Approximate values from a learned model for possibly hypothetical materials:

crystal & symmetry & case & theory & E_vac − EF [eV] \\
\hline
Mg6GeTe & P4/nmm & (203) surface & ML-r2SCAN+rVV10 & 3.43 \\
Pt25Ga2ZnTi6(10-11) surface & P-31m, no. 162 & - & ML-r2SCAN meta-GGA & 4.89 \\
GaYLa2C(101) surface & P4/mmm, no. 123 & - & ML-r2SCAN meta-GGA & 2.39 \\
Ni5LaP3(100) surface & Cmcm, no. 63 & - & ML-r2SCAN meta-GGA & 4.07 \\
MnMo2W2(101) surface & P4/nmm, no. 129 & - & ML-r2SCAN+rVV10 & 4.20 \\
B4Ir2WS2(01-12) surface & R3m, no. 160 & - & ML-r2SCAN meta-GGA & 5.16 \\
Cu7Ga4 & Pnma & (010) surface & ML-r2SCAN meta-GGA & 4.64 \\
Pt2FeTa(001) surface & P4/mmm, no. 123 & - & ML-r2SCAN meta-GGA & 4.47 \\
Ir5Rh4V4(001) surface & I4/m, no. 87 & - & ML-r2SCAN meta-GGA & 4.69 \\
AlIn4Hf5(01-13) surface & P3m1, no. 156 & - & ML-r2SCAN meta-GGA & 4.21 \\
Au3Zr4(105) surface & I4/mmm, no. 139 & - & ML-r2SCAN meta-GGA & 3.94 \\
TaYB4(11-21) surface & P6/mmm, no. 191 & - & ML-r2SCAN meta-GGA & 3.57 \\
Cu2RuTe2S & P-3m1 & (01-11) surface & ML-r2SCAN meta-GGA & 4.81 \\
RuTh3Te2(201) surface & C2/m, no. 12 & - & ML-r2SCAN+rVV10 & 3.76 \\
InCo2Sm(301) surface & Pmma, no. 51 & - & ML-r2SCAN meta-GGA & 3.71 \\
AlIn2La9(001) surface & P4/mmm, no. 123 & - & ML-DFT (PBEsol) & 2.97 \\
ZnIrSc2(111) surface & Fm-3m, no. 225 & - & ML-r2SCAN meta-GGA & 3.35 \\
V4Zn2SnGe & P4/mmm & (112) surface & ML-r2SCAN+rVV10 & 4.46 \\
ScAg3 & Pmmn & (001) surface & ML-r2SCAN meta-GGA & 4.05 \\
Ni4ReMg2B2Sb(110) surface & P4/mbm, no. 127 & - & ML-r2SCAN meta-GGA & 4.30 \\
WSc2B6(0001) surface & R-3m, no. 166 & - & ML-r2SCAN+rVV10 & 3.69 \\
HgAl(111) surface & P4/mmm, no. 123 & - & ML-r2SCAN meta-GGA & 4.18 \\
Nb5Hf(0001) surface & P-3m1, no. 164 & - & ML-r2SCAN+rVV10 & 3.70 \\
Ta4ScC5(310) surface & I4/m, no. 87 & - & ML-r2SCAN meta-GGA & 3.48 \\